At the ML-DFT-r2SCAN level, monoclinic Mg3Pd3Ga2 in C2/m shows an optical dielectric constant (real part, 633 nm) of -10.4.

According to ML-r2SCAN+rVV10, a R-3m KPrS2(10-14)/Pnma Ir2Si(100) junction has a shortest nearest-neighbour distance across the interface of 2.32 Å.

According to ML-DFT-r2SCAN, hexagonal Sc2NiAs2 in P6_3/mmc has an E_coh per atom of 4.91 eV atom⁻¹.

At the ML-DFT-HSE06 level, triclinic Fr2NaInCl6 in P-1 shows an estimated direct band gap of 4.85 eV.

At the ML-DFT-r2SCAN level, monoclinic Zn(SH)F in P2 shows an IR intensity of the most intense mode of 321 km/mol.

According to ML-DFT-r2SCAN, tetragonal Ti4CrIn3 in P4/mmm has a 33 component of the elastic stiffness tensor in Voigt notation of 147 GPa.

At the ML-r2SCAN+rVV10 level, monoclinic Ni4Hg6Te5Se20 in C2/c shows an estimated direct band gap of 0.73 eV.

According to ML-r2SCAN+U shifted to the HSE06 gap, trigonal K3V(PO4)2 in P-3m1 has a lowest photon energy with direct absorption coefficient α_dir ≥ 10 μm⁻¹ of 4.55 eV.

According to ML-DFT-r2SCAN, Zr2AuMg2 in P4/mbm has a DOS(EF) of 0.579 per eV per atom.

According to ML-DFT-r2SCAN, C12H10Cl2N2O2 in P21/c has a r2SCAN gap without SOC of 3.12 eV.

According to ML-DFT-r2SCAN, hexagonal YAlCTe in P6_3mc has an in-plane electron effective mass m*ab of 0.37 m_e.

According to ML-DFT-r2SCAN, monoclinic CsRbGa2S4 in C2/c has a volume of 29.0 Å³ per atom.